Surrogate-model predictions for real and hypothetical materials (not simulated directly).

Formula; Space group; Functional; Bulk modulus [GPa]
C18H10ClN3O3; P-1; ML-r2SCAN+rVV10; 14.0